These calculated values have been blurred a little, so none is exact.

Question: For Fe migration by the interstitial mechanism in BAs (F-43m, zinc-blende, charge 0, unpaired electrons: 2), what is the barrier to long-range migration in three dimensions in approximate HSE06? Answer: about 2.2 eV.
The approximate r²SCAN number for the relative energy of the most stable configuration found at 5.02 Å separation (q = -2, closest pair set to zero) of Li on Zn's site next to N on O's site in InGaZnO4 (P2/m, an ordered alloy) is -0.60 eV.
Approximate r²SCAN+rVV10 with HSE06 band edges valence band offset of Ge with respect to BaTiO3 for Ge(100) grown on tetragonal BaTiO3(100): about 3.3 eV.
As for Si(111) with a CrSi overlayer, with interfacial Mg (remark: this method failed its lab check), the p-type Schottky barrier height with approximate r²SCAN with HSE06 band edges comes out at about 0.3 eV.
In the case of Zn_i migration in YF3 (Pnma, orthorhombic, q = +2), the upper bound on the 3D migration barrier from approximate r²SCAN is about 2.0 eV.
The approximate r²SCAN charge-state transition level (0/-) referenced to the VBM for a N_Se-Re_W pair in 2H-WSe2 (P63/mmc) (remark: at or just beyond a band edge in HSE06) is about 1.5 eV.
Note that the approximate HSE06 energy of the highest saddle point for an impurity jump for V_O-mediated N_O diffusion in LiTaO3 (R3c, rhombohedral, q = +1) is 1.55 eV.
Approximate r²SCAN+rVV10 with HSE06 band edges | 1L-WTeSe/1L-MgAl2Se4 (remark: this method failed a lab check: barrier for holes) | valence band offset of MgAl2Se4 with respect to WTeSe | 0.0 eV
In the case of Ga on Zn's site next to a vacancy of In in InGaZnO4 (P2/m, an ordered alloy) (remark: Ga_Zn–v_In can rearrange into a lower defect), the complex binding energy ((Ga_Zn-V_In)′ from Ga_Zn^• + V_In′′, energy released on pairing) from approximate PBE0 is 0.77 eV.
Approximate r²SCAN with HSE06 band edges n-type Schottky barrier height for H-terminated diamond(111) with a TaPt2 overlayer (remark: this method failed its lab check): 5.2 eV.
Our approximate r²SCAN estimate of the relative energy of the most stable configuration found at 4.21 Å separation (q = 0, closest pair set to zero) for a Ti_Mg-V_Mg pair in MgO is 0.59 eV.
